Approximate values from a learned model for materials that may not exist (not calculations).

Calculations on Ti₆AuAs₂ (No. 189) with ML-DFT-r2SCAN yield an elastic tensor component C13 of 101 GPa.
With ML-DFT-r2SCAN, we obtain for La₃IrPd₂ (No. 65) an elastic tensor component C13 of 70 GPa.
Calculations on La3Eu3V2Te3O3 (Cmc21) with ML-DFT-r2SCAN yield an elastic tensor component C13 of 40 GPa.
Calculations on ZrYRu₂Zn (No. 44) with ML-DFT-r2SCAN yield an elastic tensor component C13 of 107 GPa.
Calculations on SrAg₂IrF₈ (No. 1) with ML-r2SCAN+U yield an elastic tensor component C13 of 38 GPa.
Calculations on Ca3Ni2Zn2N4 (P-3m1) with ML-DFT-r2SCAN yield an elastic tensor component C13 of 54 GPa.
Calculations on Ru₅PdAl₆ (No. 5) with ML-DFT-r2SCAN yield an elastic tensor component C13 of 129 GPa.
With ML-DFT-r2SCAN, we obtain for Y₃Sc₃In₄Ge₂ (No. 38) an elastic tensor component C13 of 39 GPa.
Calculations on Na₂Y₅B₈ (No. 187) with ML-DFT-r2SCAN yield an elastic tensor component C13 of 14 GPa.
Calculations on Sr2Rh3Zr (R-3m) with ML-DFT-r2SCAN yield an elastic tensor component C13 of 67 GPa.
With ML-DFT-r2SCAN, we obtain for Sc₄ZnC₂In (No. 187) an elastic tensor component C13 of 37 GPa.
With ML-DFT-r2SCAN, we obtain for TiRh₅Zn₄ (No. 123) an elastic tensor component C13 of 160 GPa.
With ML-DFT-r2SCAN, we obtain for Sr₂AgThO₆ (No. 14) an elastic tensor component C13 of 85 GPa.
With ML-r2SCAN+rVV10, we obtain for Ba3Ag2Bi4 (C2/m) an elastic tensor component C13 of 20 GPa.
With ML-DFT-r2SCAN, we obtain for Zr₂MnGePd₈C (No. 65) an elastic tensor component C13 of 136 GPa.
With ML-DFT-r2SCAN, we obtain for NiAu₂Zn₂ (No. 12) an elastic tensor component C13 of 122 GPa.
Calculations on Ta₃Al₄Ni₃Pd₈Au₅ (No. 119) with ML-DFT-r2SCAN yield an elastic tensor component C13 of 155 GPa.
With ML-DFT-r2SCAN, we obtain for Ti₃Ta (No. 44) an elastic tensor component C13 of 99 GPa.
Calculations on Pa₅Te₄ (No. 87) with ML-DFT-r2SCAN yield an elastic tensor component C13 of 46 GPa.
Calculations on Mn₈Fe₅Au₅ (No. 164) with ML-DFT-r2SCAN yield an elastic tensor component C13 of 77 GPa.
With ML-DFT-r2SCAN, we obtain for RbTlO (No. 12) an elastic tensor component C13 of 11 GPa.
With ML-DFT-r2SCAN, we obtain for CaPt₂GeSb (No. 11) an elastic tensor component C13 of 99 GPa.
Calculations on Sc₆CoMg₅ (No. 65) with ML-DFT-r2SCAN yield an elastic tensor component C13 of 49 GPa.
Calculations on BaSr₄Ca₂Al₂ (No. 4) with ML-DFT-r2SCAN yield an elastic tensor component C13 of 9 GPa.
Calculations on ScCoAl₂ (No. 63) with ML-DFT-r2SCAN yield an elastic tensor component C13 of 93 GPa.
With ML-DFT-r2SCAN, we obtain for SrCo4Ge8 (P2/m) an elastic tensor component C13 of 59 GPa.
With ML-DFT-r2SCAN, we obtain for Cu2LiGaS4 (I-42m) an elastic tensor component C13 of 60 GPa.
With ML-DFT-r2SCAN, we obtain for La₂Pd₂AsWO₂ (No. 99) an elastic tensor component C13 of 79 GPa.
With ML-DFT-r2SCAN, we obtain for TiAg₄Zn₅ (No. 123) an elastic tensor component C13 of 103 GPa.
Calculations on YErSn₂Pt₂ (No. 194) with ML-DFT-r2SCAN yield an elastic tensor component C13 of 65 GPa.
With ML-DFT-r2SCAN, we obtain for Mn2CoRu (P4/mmm) an elastic tensor component C13 of 149 GPa.
Calculations on Sr₂CuAu₆Al (No. 139) with ML-DFT-r2SCAN yield an elastic tensor component C13 of 71 GPa.